# Machine-learning estimates for known or invented materials (not simulated directly)

Crystal; Functional; Density (d) [g/cc]
a-MgLaSiTaOx (Mg:La:Si:Ta = 34:27:22:17); an ML model of a learned potential; 5.1
amorphous Ga29Si6Sb4S53Se8; an ML model of a learned potential; 3.3
a-MgSiYOx (Mg:Si:Y = 59:25:16); an ML model of a learned potential; 3.3
a-Sb–Te (27 at.% Sb and 73 at.% Te); an ML model of a learned potential; 6.1
a-Ge–Sb–Se–S (12 at.% Ge, 26 at.% Sb, 29 at.% Se and 33 at.% S); an ML model of a learned potential; 4.1
amorphous Si47Sc24Al22Ti7 oxide; an ML model of a learned potential; 2.7
a-Ge-Mg-O-N (cation ratio Ge:Mg = 71:29, N/(N+O) = 0.24); an ML model of a learned potential; 3.7
amorphous As23S77; an ML model of a learned potential; 2.5
a-Si-Ta-O-N (cation ratio Si:Ta = 85:15, N/(N+O) = 0.22); an ML model of a learned potential; 3.3
a-SiSrTaOx (Si:Sr:Ta = 59:29:12); an ML model of a learned potential; 3.7
a-Ga–Si–Te–S (8 at.% Ga, 11 at.% Si, 62 at.% Te and 19 at.% S); an ML model of a learned potential; 4.6
a-La-Si-O-N (cation ratio La:Si = 57:43, N/(N+O) = 0.27); an ML model of a learned potential; 5.1
a-Si-Sr-O-N (cation ratio Si:Sr = 51:49, N/(N+O) = 0.33); an ML model of a learned potential; 3.7
amorphous Sb11Te49Se40; an ML model of a learned potential; 5.3
a-Sb–Se–S (5 at.% Sb, 16 at.% Se and 79 at.% S); an ML model of a learned potential; 2.6
a-Al-Si-O-N (cation ratio Al:Si = 61:39, N/(N+O) = 0.2); an ML model of a learned potential; 2.8